ML-r2SCAN gives the Cu host with N solute at T = 700 K a free energy of segregation to grain boundaries of -0.6 eV.
ML-r2SCAN predicts that the Ir host with Ga solute at T = 600 K has a free energy of segregation to grain boundaries of -0.4 eV.
ML-r2SCAN predicts that the Rh host with Pb solute at T = 400 K has a free energy of segregation to grain boundaries of -0.9 eV.
ML-r2SCAN gives the Ti host with H solute at T = 800 K a free energy of segregation to grain boundaries of 0.0 eV.
ML-r2SCAN gives F in Ni at 650 K a free energy of segregation to grain boundaries of -1.4 eV.
ML-r2SCAN gives the Al host with P solute at T = 750 K a free energy of segregation to grain boundaries of -0.6 eV.
ML-r2SCAN predicts that the Ti host with Cl solute at T = 750 K has a free energy of segregation to grain boundaries of -0.4 eV.
ML-r2SCAN predicts that the Al host with Br solute at T = 750 K has a free energy of segregation to grain boundaries of -1.6 eV.
ML-r2SCAN predicts that the Cu host with Rh solute at T = 900 K has a free energy of segregation to grain boundaries of -0.1 eV.
ML-r2SCAN predicts that Ti in Mo at 600 K has a free energy of segregation to grain boundaries of -0.1 eV.
ML-r2SCAN gives Ca in Pt at 650 K a free energy of segregation to grain boundaries of -0.8 eV.
ML-r2SCAN gives Cr in Au at 850 K a free energy of segregation to grain boundaries of -0.1 eV.